ScSb3O6(PO4)2 in R-3m was studied in ML-r2SCAN+rVV10 shifted to the HSE06 gap, where its estimated blueshift of the absorption onset from the bandgap equals 0.588 eV.
Gd3AlO6 in Cmc21 was studied in ML-r2SCAN and HSE06, where its highest infrared intensity among the vibrational modes equals 1050 km/mol.
AsBa3O9Te2 in P-3m1 was studied in ML-r²SCAN, where its ρ0λ along the best axis equals 44.7 ×10⁻¹⁶ Ω m².
RbSb5V3 in P6/mmm was studied in ML-r2SCAN+rVV10, where its elastic tensor component C11 equals 79 GPa.
a TiNi/β-Ga2O3(-201) stack was studied in ML-r2SCAN with HSE06 band edges (remark: this method failed a lab check), where its p-type SBH equals 4.47 eV.
Within ML-r²SCAN, Co2Ge5Pd14RuY2 in Cm is found to have a D(EF) of 0.380 per eV per atom.
Within ML-r2SCAN+rVV10 shifted to the HSE06 gap, As3Au2I in C2/c is found to have an estimated blueshift of the absorption onset from the bandgap of 0.325 eV.
C7H6BNO2 in P21/c was studied in ML-r²SCAN, where its phonon free energy Fph(1000 K) equals 44 meV/atom.